Estimates, from a fitted model

For each compound: ML-estimated static dielectric constant ε_s; ML-estimated thermal conductivity λ [W/(m K)]; ML-estimated Debye characteristic temperature [kelvin]; ML-estimated tensile modulus [GPa]; ML-estimated formation enthalpy [eV/atom]
NaCu2Br5 = 7.1, 0.91, 139, 18, -0.81
KLu2InBr6O14 = 9, 1.14, 215, 42, -1.03
CsVO(OH)4 = 6.5, 1.10, 240, 24, -1.62
rhombohedral K2Ba(SeO4)2 (R-3m, #166) = 10, 1.44, 296, 53, -1.81
ScVP2O9 = 8, 3.76, 462, 90, -2.77
PtAl2S4 = 10, 4.22, 298, 75, -1.09
tetragonal FeAl1.9Mn0.1O4 (I41/amd, #141) = 10, 7.0, 683, 220, -2.89
K0.468Li2.652AsO4 = 6.8, 2.68, 475, 75, -2.17
TmSbO4 = 14, 5.5, 423, 180, -2.72
TaTiFeO6 = 38, 3.87, 537, 240, -2.77
Zr0.05Hf0.95O2 = 19, 6.2, 483, 270, -3.90
Ca2NdTaO6 = 27, 2.09, 446, 180, -3.46
Na0.7K1.3CrO4 = 7.0, 1.98, 321, 40, -2.05
monoclinic SrHfTiO5 (C2/c, #15) = 42, 2.27, 457, 190, -3.52
Cu0.9Sr0.1SO4 = 7.4, 2.57, 405, 78, -1.44
Rb3Al2Cl9 = 5.1, 0.70, 161, 14, -2.12